Surrogate-model predictions

{"formula": "rhombohedral Sr2NI(0001) covered by cubic Ge(111)", "xc": "ML-r2SCAN+rVV10", "ideal work of separation [J/m²]": 0.48}
{"formula": "zinc-blende ZnTe(111)B covered by cubic AlSb(111)A", "xc": "ML-r2SCAN+rVV10", "ideal work of separation [J/m²]": 1.39}